Estimated by a model fitted to DFT

crystal, method, remark, ideal work of separation [J/m²]
P4/mbm Mo3B2(100) on Cmcm LaRh(010), estimated r2SCAN+rVV10, -, 2.74
I4/mcm KInTe2(110) on Immm CsS(011), estimated r2SCAN+rVV10, -, 0.25
orthorhombic Sb2Se3(100) on perovskite GdScO3(001), estimated r2SCAN+rVV10, -, 0.62
fcc Pt(111) on chalcopyrite CaGeN2(100), estimated r2SCAN+rVV10, this method failed a lab check: work of separation, 2.81